Estimates only: a machine-learned model predicted what each named method would give, and no value below is a calculation or measurement. Some random noise has been added.

The ML-estimated HSE06 binding energy (positive if they attract) (between neutral defects) for Ni on Si's site next to Sn on Si's site in diamond cubic Si (Fd-3m) is 0.3 eV.
When tellurium substituting for Si at the buried interface of IrSn$_{2}$ (relaxed from COD 9009019)-covered Si(110) (remark: an idealized interface) is treated with ML-estimated r²SCAN, the interfacial segregation energy (energy at the preferred interface site, taking the semiconductor interior as zero) is -2.4 eV.
What does ML-estimated r²SCAN give for the interface segregation energy (referenced to the dopant inside the semiconductor, negative if the best interface site attracts it) of the beryllium-on-Si substitution in the interfacial region of Zr$_{0.9}$Al$_{0.1}$O$_{1.95}$/Si(001) (remark: an idealized interface; a learned potential made the glass)? about -1.3 eV.
What does ML-estimated r2SCAN+rVV10 give for the relaxed interfacial work of separation of Sb(0001)/Zr-ended ZrB$_{2}$(0001) with chlorine at a coverage of 2.00 ML between film and substrate (remark: this method has passed no lab check, and failed one on pairs that react)? 0.84 J m⁻².
We consider a vacancy of Mo next to In on Mo's site in 2H-MoS2 (P63/mmc), for which the ML-estimated HSE06 E_bind (positive = bound) for neutral pair from neutral constituents is 0.8 eV.
